Surrogate-model predictions

We ran ML-estimated DFT-HSE06 on Cl on C's site next to Mg on C's site in C (Fd-3m) (remark: shallow levels aren't counted) and found that its (+2/+1) CTL above the VBM is 1 eV.

We ran ML-DFT-HSE06 on the Ga<sub>Ti</sub>–Mg<sub>Ti</sub> center in tetragonal SrTiO<sub>3</sub> (I4/mcm, no. 140) (remark: shallow levels aren't counted) and found that its (0/-1) CTL above the VBM is 0.57 eV.

We ran ML-predicted DFT-HSE06 on Zn on Ca's site next to interstitial Ca in CaF2 (Fm-3m) (remark: shallow levels aren't counted) and found that its (+2/0) CTL above the VBM is 6.77 eV.

We ran ML-predicted DFT-HSE06 on the Cd<sub>Si</sub>–H<sub>i</sub> center in low quartz (SiO<sub>2</sub>) (remark: shallow levels aren't counted) and found that its (+1/0) CTL above the VBM is 0.79 eV.